The following values are all machine-learning estimates of the named functional's results, rather than calculations or measurements. Some random noise has been added.

For reference, the surrogate hybrid DFT (HSE06) cumulative binding energy for a complex of one vacancy and one C and one S on adjoining lattice sites in diamond cubic Si (Fd-3m) (remark: all defects neutral) is about 3.39 eV.
The value we adopt for the surrogate DFT (r2SCAN) solute segregation energy (energy with the dopant at its preferred interface site less that with it in the semiconductor) of N at a site normally held by Ge at an interface site in the EuSi2 (ThSi2 type)/Ge(110) stack (remark: an idealized interface) is -4.42 eV.
Entry for Al(111) on Zr-terminated ZrB2(0001) with 13.2 atoms of S per square nanometre trapped beneath the film (remark: not checked against measurements): surrogate DFT (r2SCAN) film-substrate work of separation (including relaxation, with the impurity remaining on the surface where it is more stable) = 1.6 J m⁻².
System: Pd(001) on TaN-terminated tungsten carbide-type TaN(10-11) with 0.25 ML of O trapped beneath the film (remark: not checked against measurements); functional: surrogate DFT (r2SCAN); relaxed work of separation (cost per unit area of detaching the film, with the impurity on the more favourable face): 1.68 J m⁻².
The predicted binding energy of the complex (neutral pair from neutral constituents, positive = bound) for the S(O)-Sn(Hf) associate in monoclinic hafnium oxide, using surrogate hybrid DFT (HSE06), is 0.82 eV.
Going by surrogate hybrid DFT (HSE06), the cluster binding energy (isolated neutral vacancy and dopants minus the neutral cluster) for a monovacancy with three C and one Mg substituted in its first shell in diamond-cubic Ge (Fd-3m) should be about 2.5 eV.
Based on surrogate hybrid DFT (HSE06), the E_bind (neutral defects, energy released on pairing) for Sn on Ge's site next to interstitial Co in diamond-cubic Ge (Fd-3m) is estimated at -0.03 eV.
Result for In(101) deposited over 6.4 atoms/nm² of S on corundum-type Al2O3(0001) (remark: not checked against measurements), surrogate DFT (r2SCAN) level, relaxed work of separation: about 1.0 J m⁻².
Applied to the BaGe/Si(111) interface with Cr at an interstitial site (remark: an idealized interface), surrogate DFT (r2SCAN) gives the segregation energy (minimum dopant energy over interface sites minus its energy within the semiconductor) as -0.73 eV.
Entry for P on Ce's site next to interstitial Hf in ceria (CeO2) (Fm-3m): surrogate hybrid DFT (HSE06) binding energy E_b (positive means attraction) for neutral pair from neutral constituents = 3.5 eV.
According to surrogate r²SCAN+rVV10, the relaxed work of separation (cost per unit area of detaching the film, with the impurity on the more favourable face) for a layer of Pd(001) on a substrate of YTaO4(010) with O at 11.2 atoms per nm² sandwiched between them (remark: this method failed a lab check: a work of adhesion's change between two substrates) equals 0.4 J m⁻².
Density functional theory with surrogate hybrid DFT (HSE06) puts the binding energy (positive if they attract) (between neutral defects) for the Ni–Bi complex (Ni_{i}–Bi_{Ge}) in diamond-cubic Ge at about 0.33 eV.
For the Au(111)/Ni2Si(210) interface after the addition of 6.4e14 atoms/cm² of B (remark: not checked against measurements), the relaxed film-substrate work of separation expected from surrogate DFT (r2SCAN) is about 1.99 J m⁻².
With surrogate DFT (r2SCAN), the segregation energy for the Er5Si3/Ge(111) interface with interstitial Ni (remark: an idealized interface) is -2.0 eV.
Next is an interstitial Mn atom held at the AlV cluster in diamond cubic silicon, where surrogate hybrid DFT (HSE06) puts the trapping energy (energy released when the neutral cluster binds one more neutral interstitial) at 2.9 eV.
We report the surrogate r²SCAN+rVV10 work of separation (relaxed separated slabs minus the joined interface, per unit area, with the impurity on its preferred side) for RuB2(210) covered first with 3.4e14 Ti atoms per square centimetre and then with Sn(100) (remark: this method has passed no lab check, and failed one on pairs that react) as 2.2 J m⁻².
Next is the chromium–beryllium complex (Cr_{i}–Be_{Zn}) in wurtzite ZnO (P63mc, no. 186), where surrogate hybrid DFT (HSE06) puts the association energy for neutral defects (isolated defects minus complex) at 1.0 eV.
In the case of a defect pair of germanium-site carbon and silicon-site bromine in zinc-blende Si0.5Ge0.5 (modeled as an ordered alloy), the binding energy (positive if they attract) (between neutral defects) from surrogate hybrid DFT (HSE06) is 1.6 eV.
